Estimated by a model fitted to DFT

Q: What does ML-estimated r2SCAN+rVV10 give for Ac(100) deposited on Cr<sub>5</sub>B<sub>3</sub>(001)?
A: The interfacial work of separation is 3.47 J m-2.

Task: estimate the ML-estimated r2SCAN+rVV10 result for Co<sub>2</sub>AlSi<sub>2</sub>(0001) deposited on NaCl(100) (remark: this method failed a lab check: work of separation).
Answer: interfacial work of separation 0.3 J m-2